Estimates for ideal, clean interfaces

Q: What does ML-predicted r2SCAN+rVV10 give for Pt2Si(100) grown on RbO(011) (remark: this method failed a lab check: work of separation)?
A: The ideal work of separation is 0.6 J/m².

Q: What does ML-predicted r2SCAN+rVV10 give for P63/mmc Re(0001) on Pm-3m ScAl3(111)?
A: The ideal work of separation is 3.99 J/m².

Q: What does ML-predicted r2SCAN+rVV10 give for PaN(111) grown on Na(100)?
A: The ideal work of separation is 1.03 J/m².

Q: What does ML-predicted r2SCAN+rVV10 give for Ti2InN(0001) grown on Al2Ge2O7(11-1) (remark: this method failed a lab check: work of separation)?
A: The ideal work of separation is 2.94 J/m².

Task: estimate the ML-predicted r2SCAN+rVV10 result for LaGa2(0001) grown on hexagonal ZnS(10-10) (remark: this method failed a lab check: work of separation).
Answer: ideal work of separation 1.78 J/m²

Q: What does ML-predicted r2SCAN+rVV10 give for Ni3Sn4(001) grown on Co2MnGa(111)?
A: The ideal work of separation is 3.43 J/m².

Task: estimate the ML-predicted r2SCAN+rVV10 result for LaOBr(001) grown on PbTe(100).
Answer: ideal work of separation 0.23 J/m²

Task: estimate the ML-predicted r2SCAN+rVV10 result for Mg2GeO4(111) grown on SrZnO2(001).
Answer: ideal work of separation 2.67 J/m²

Task: estimate the ML-predicted r2SCAN+rVV10 result for Pd2Si(0001) grown on NaTmS2(0001) (remark: this method failed a lab check: work of separation).
Answer: ideal work of separation 0.75 J/m²

Q: What does ML-predicted r2SCAN+rVV10 give for YMg(110) grown on GaP(100) (remark: this method failed a lab check: work of separation)?
A: The ideal work of separation is 2.7 J/m².

Task: estimate the ML-predicted r2SCAN+rVV10 result for CaTi2O4(010) grown on Si(111) (remark: this method failed a lab check: work of separation).
Answer: ideal work of separation 2.15 J/m²

Q: What does ML-predicted r2SCAN+rVV10 give for PrPt2(110) grown on LaGaO3(001) (remark: this method failed a lab check: work of separation)?
A: The ideal work of separation is 2.15 J/m².

Q: What does ML-predicted r2SCAN+rVV10 give for ε-GaSe(0001) grown on Ag2O3(010)?
A: The ideal work of separation is 0.59 J/m².

Task: estimate the ML-predicted r2SCAN+rVV10 result for trigonal SiO2(10-10) grown on SeO2(100).
Answer: ideal work of separation 1.79 J/m²

Task: estimate the ML-predicted r2SCAN+rVV10 result for Pr(0001) grown on Fe2B(101).
Answer: ideal work of separation 3.07 J/m²

Task: estimate the ML-predicted r2SCAN+rVV10 result for NiSi2(110) grown on Ag2O3(010) (remark: this method failed a lab check: work of separation).
Answer: ideal work of separation 6.65 J/m²

Q: What does ML-predicted r2SCAN+rVV10 give for Ru4Si3(001) grown on SiSe2(110) (remark: this method failed a lab check: work of separation)?
A: The ideal work of separation is 0.8 J/m².

Task: estimate the ML-predicted r2SCAN+rVV10 result for InF3(01-12) grown on BaMg2Bi2(0001).
Answer: ideal work of separation 1.02 J/m²

Task: estimate the ML-predicted r2SCAN+rVV10 result for Ni(110) grown on Ni3Se2(11-20).
Answer: ideal work of separation 3.56 J/m²

Task: estimate the ML-predicted r2SCAN+rVV10 result for Nb4N5(100) grown on TiSe(10-10).
Answer: ideal work of separation 1.64 J/m²

Q: What does ML-predicted r2SCAN+rVV10 give for Pd3Sn(111) grown on Ag(110)?
A: The ideal work of separation is 2.19 J/m².

Q: What does ML-predicted r2SCAN+rVV10 give for ErMg(100) grown on Sm2O2Se(01-11) (remark: this method failed a lab check: work of separation)?
A: The ideal work of separation is 2.49 J/m².

Task: estimate the ML-predicted r2SCAN+rVV10 result for HoRh(100) grown on ZnF2(100) (remark: this method failed a lab check: work of separation).
Answer: ideal work of separation 2.29 J/m²

Q: What does ML-predicted r2SCAN+rVV10 give for HfSi2(021) grown on Ba3W2O9(11-23) (remark: this method failed a lab check: work of separation)?
A: The ideal work of separation is 0.89 J/m².

Task: estimate the ML-predicted r2SCAN+rVV10 result for Cu(100) grown on monoclinic BiVO4(010) (remark: this method failed a lab check: work of separation).
Answer: ideal work of separation 1.23 J/m²

Q: What does ML-predicted r2SCAN+rVV10 give for a Co(0001)/TiSi2(001) (C49 type) stack (remark: this method has passed no lab check, and failed one on pairs that react)?
A: The ideal work of separation is 3.97 J/m².

Q: What does ML-predicted r2SCAN+rVV10 give for P-3m1 ZrS2(0001) on Fd-3m Ca2Ta2O7(100)?
A: The ideal work of separation is 0.46 J/m².

Q: What does ML-predicted r2SCAN+rVV10 give for LaSeF(0001) grown on CuRhO2(10-14)?
A: The ideal work of separation is 1.18 J/m².

Task: estimate the ML-predicted r2SCAN+rVV10 result for Cmcm CrB(111) on P-1 HfZrO4(101) [baddeleyite (-101)] (remark: this method failed a lab check: work of separation).
Answer: ideal work of separation 1.89 J/m²

Task: estimate the ML-predicted r2SCAN+rVV10 result for I4/mcm W2B(101) on Pm-3m YbIn(100).
Answer: ideal work of separation 3.23 J/m²

Task: estimate the ML-predicted r2SCAN+rVV10 result for Pd3B(001) grown on CoGe2(201).
Answer: ideal work of separation 2.81 J/m²

Task: estimate the ML-predicted r2SCAN+rVV10 result for Li(100) grown on InBi(001).
Answer: ideal work of separation 1.23 J/m²